Estimates for ideal, clean interfaces

cubic ScPd3 (100) on top of tetragonal Nb5Se4 (110) / ML-estimated r²SCAN+rVV10 / ideal work of separation (W_sep) 1.93 J m⁻²
orthorhombic RuSb2 (110) on top of tetragonal Rb2CaH4 (001) / ML-estimated r²SCAN+rVV10 / ideal work of separation (W_sep) 0.47 J m⁻²
Cmce Ga(111) on Cmcm NaAlF4(010) / ML-estimated r²SCAN+rVV10 (remark: this method failed a lab check: work of separation) / ideal work of separation (W_sep) 0.27 J m⁻²
orthorhombic HfTe5 (010) on top of rhombohedral Ge4As2Te7 (0001) / ML-estimated r²SCAN+rVV10 (remark: this method failed a lab check: work of separation) / ideal work of separation (W_sep) 0.24 J m⁻²
hexagonal WC (10-10) on top of cubic SrO (100) / ML-estimated r²SCAN+rVV10 (remark: this method failed a lab check: work of separation) / ideal work of separation (W_sep) 0.81 J m⁻²
tetragonal VNi3 (001) on top of tetragonal PrOCl (001) / ML-estimated r²SCAN+rVV10 (remark: this method failed a lab check: work of separation) / ideal work of separation (W_sep) 0.82 J m⁻²
P63/mmc Ru(10-10) on Pnma Ir2Si(010) / ML-estimated r²SCAN+rVV10 / ideal work of separation (W_sep) 5.06 J m⁻²
orthorhombic Fe3Al2Si4 (010) on top of hexagonal Mg (10-11) / ML-estimated r²SCAN+rVV10 / ideal work of separation (W_sep) 2.05 J m⁻²